Machine-learning estimates, not calculations

formula & space group & case & method & remark & transition level ε(4+/2+) measured down from the CBM [eV] \\
\hline
monoclinic HfO2 & P2_1/c & I substituting for O next to F substituting for O & ML-estimated HSE06 hybrid DFT & shallow levels aren't counted & 4.8 \\